N9H7FO2S (space group P-1) was studied in ML-r²SCAN+rVV10, where its effective mass (holes) equals 12.5 m0.
Cd5BeSe4Br4 (space group P222) was studied in an ML model of a calculation of effective masses (r²SCAN on HSE06's structure, without spin-orbit coupling), where its average effective mass of holes equals 1.39 m0.
Within ML-r²SCAN+rVV10, C14H12N2O2 (space group P2_1/c) is found to have an effective mass (holes) of 6.2 m0.
Within ML-DFT (r2SCAN), Hf3ZrZn3TeS10 (space group Pnma) is found to have an effective mass (holes) of 0.86 m0.
Ra2LaBiO6 (space group Fm-3m) was studied in ML-DFT (r2SCAN), where its effective mass (holes) equals 2.36 m0.
K2ScAcO4 (space group C2) was studied in ML-DFT (r2SCAN), where its effective mass (holes) equals 2.88 m0.
C13SbN2H11Br2 (space group Cm) was studied in ML-r²SCAN+rVV10, where its effective mass (holes) equals 4.8 m0.
Within ML-r²SCAN+rVV10, C6H4SrN2O5 (space group P-1) is found to have an effective mass (holes) of 10.9 m0.
Li2Al7Bi7O22 (space group Pm) was studied in ML-DFT (r2SCAN), where its effective mass (holes) equals 1.93 m0.
Within ML-r²SCAN+rVV10, H4Mg2Se4 (space group P2_1/c) is found to have an effective mass (holes) of 1.52 m0.
Tl2Pb3Br8 (space group C2/m) was studied in ML-r²SCAN+rVV10, where its effective mass (holes) equals 1.26 m0.
Within ML-r²SCAN+rVV10, CsDyGeI6 (space group P312) is found to have an effective mass (holes) of 9.2 m0.
Within ML-r²SCAN+rVV10, Cs2BiTe5Cl (space group I4mm) is found to have an effective mass (holes) of 0.42 m0.
Within ML-r²SCAN+rVV10, CaPb3S4 (space group Cmmm) is found to have an effective mass (holes) of 0.176 m0.
Cs5PuO6 (space group C2/m) was studied in ML-r²SCAN+rVV10, where its effective mass (holes) equals 3.21 m0.
CsLi2SbS4 (space group P3_112) was studied in ML-r²SCAN+rVV10, where its effective mass (holes) equals 2.53 m0.